Properties predicted by machine learning for known or invented materials (not simulated directly).

Task: estimate the ML-DFT (r2SCAN) result for the YGe/N-terminated diamond(001) interface.
Answer: interfacial energy per unit area (γ_int) 1.6 J m⁻²

Task: estimate the ML-DFT (r2SCAN) result for the Mg/β-Ga2O3(-201) interface.
Answer: interfacial energy per unit area (γ_int) -5.6 J m⁻²

Task: estimate the ML-DFT (r2SCAN) result for the ZrNi3/GaN(000-1) interface.
Answer: interfacial energy per unit area (γ_int) 1.4 J m⁻²

Q: What does ML-DFT (r2SCAN) give for ErPt3 on GaAs(001)?
A: The interfacial energy per unit area (γ_int) is 0.4 J m⁻².